formula & method & remark & result \\
\hline
zinc silicon nitride (010) on a tantalum oxynitride (100) substrate & ML-r2SCAN+rVV10 with HSE06 band edges & - & valence band discontinuity ΔEv (positive if higher in ZnSiN2) -0.26 eV \\
C2/c CaAl4O7(110) on R-3m Sb2Te3(0001) & ML-r2SCAN+rVV10 with HSE06 band edges & - & valence band discontinuity ΔEv (positive if higher in CaAl4O7) -2.36 eV \\
BiAlO3 (11-20) on a copper vanadium selenide (110) substrate & ML-r2SCAN+rVV10 with HSE06 band edges & - & valence band discontinuity ΔEv (positive if higher in BiAlO3) -2.01 eV \\
gadolinium scandate (110) on a CaZn2P2 (0001) substrate & ML-r2SCAN+rVV10 with HSE06 band edges & 4f levels left out & valence band discontinuity ΔEv (positive if higher in GdScO3) -2.89 eV \\
Fm-3m Ar(111) on P42/mnm MgF2(100) & ML-r2SCAN+rVV10 with HSE06 band edges & - & valence band discontinuity ΔEv (positive if higher in Ar) 0.59 eV \\
Pnma Sr3GeO(010) on Pm-3m RbAu(110) & ML-r2SCAN+rVV10 with HSE06 band edges & - & valence band discontinuity ΔEv (positive if higher in Sr3GeO) 0.80 eV \\
KHoS2 (10-14) on a rubidium auride (110) substrate, lattice match 2 & ML-r2SCAN+rVV10 with HSE06 band edges & 4f levels left out & valence band discontinuity ΔEv (positive if higher in KHoS2) -1.81 eV \\
strontium metavanadate (001) on a trigonal germanium dioxide (10-10) substrate & ML-r2SCAN+rVV10 with HSE06 band edges & - & valence band discontinuity ΔEv (positive if higher in SrV2O6) 0.73 eV \\
BaHfN2 (001) on a ScAlN2 (110) [wurtzite (10-10)] substrate & ML-r2SCAN+rVV10 with HSE06 band edges & - & valence band discontinuity ΔEv (positive if higher in BaHfN2) 0.82 eV \\
lithium fluoride (100) on a magnesium selenide (100) substrate & ML-r2SCAN+rVV10 with HSE06 band edges & - & valence band discontinuity ΔEv (positive if higher in LiF) -5.64 eV \\
bismuth oxyselenide (103) on an yttrium oxide (110) substrate & ML-r2SCAN+rVV10 with HSE06 band edges & - & valence band discontinuity ΔEv (positive if higher in Bi2O2Se) 1.83 eV \\
P-4m2 InGaAs2(001) [zincblende (100)] on Pnma CaH2(011) & ML-r2SCAN+rVV10 with HSE06 band edges & - & valence band discontinuity ΔEv (positive if higher in InGaAs2) 2.26 eV \\